Machine-learning estimates for possibly hypothetical materials:

Crystal & Space group & Method & Poisson ratio \\
\hline
orthorhombic Mn$_{3}$CuPd$_{18}$Au$_{2}$ & Amm2 & ML-DFT (r2SCAN) & 0.358 \\
rhombohedral Fe$_{3}$Co$_{2}$N$_{3}$ & R3m & ML-DFT (r2SCAN) & 0.324 \\
orthorhombic MgRuGa$_{4}$ & Pmma & ML-DFT (r2SCAN) & 0.285 \\
triclinic BiC$_{2}$F$_{4}$ & P$\bar{1}$ & ML-r2SCAN+U+rVV10 & 0.297 \\
orthorhombic La$_{15}$Ga$_{2}$SiSe$_{22}$ & Cccm & ML-r2SCAN+rVV10 & 0.307 \\
monoclinic Ba$_{3}$Ti$_{3}$AsC$_{2}$N$_{2}$O$_{4}$ & Pm & ML-DFT (r2SCAN) & 0.269 \\
hexagonal Hf$_{4}$InGeP$_{2}$ & P$\bar{6}$m2 & ML-DFT (r2SCAN) & 0.266 \\
SiNi4Zn & P-6m2 & ML-DFT (r2SCAN) & 0.339 \\
hexagonal MnNi$_{2}$ZnS & P$\bar{6}$m2 & ML-DFT (r2SCAN) & 0.321 \\
monoclinic K$_{6}$Sr$_{9}$In$_{8}$Pt$_{2}$Au$_{6}$ & Pm & ML-DFT (r2SCAN) & 0.315 \\
monoclinic MnPSe$_{4}$ & C2/m & ML-r2SCAN+rVV10 & 0.249 \\
monoclinic Sr$_{3}$Ca$_{3}$Cu$_{2}$Bi$_{2}$O$_{12}$ & C2/m & ML-DFT (r2SCAN) & 0.303 \\
MnPd6In & P4/mmm & ML-DFT (r2SCAN) & 0.372 \\
hexagonal BaPd$_{3}$Te$_{2}$ & P6/mmm & ML-DFT (r2SCAN) & 0.377 \\
Hf2Mn4V3Sn12 & Pmmm & ML-r2SCAN+rVV10 & 0.228 \\
monoclinic ZrAl$_{6}$In$_{3}$Ag$_{12}$ & Cm & ML-DFT (r2SCAN) & 0.356 \\
triclinic CaCoAs$_{2}$O$_{7}$ & P$\bar{1}$ & ML-r2SCAN+U & 0.292 \\
tetragonal TiNi$_{3}$Pt$_{4}$ & I4/mmm & ML-DFT (r2SCAN) & 0.306 \\
rhombohedral Nb$_{2}$Sc$_{3}$Co & R$\bar{3}$m & ML-DFT (r2SCAN) & 0.326 \\
orthorhombic Ca$_{2}$RhIrGa$_{4}$ & Amm2 & ML-DFT (r2SCAN) & 0.305 \\
tetragonal LaCuAlSi$_{2}$ & I$\bar{4}$m2 & ML-DFT (r2SCAN) & 0.296 \\
orthorhombic TaVTe$_{4}$Pd$_{12}$ & Cmm2 & ML-DFT (r2SCAN) & 0.344 \\
RhOsB2 & Pnma & ML-DFT (r2SCAN) & 0.321 \\
tetragonal Ac$_{3}$Y$_{3}$P$_{4}$Se$_{2}$ & I4/mmm & ML-DFT (r2SCAN) & 0.244 \\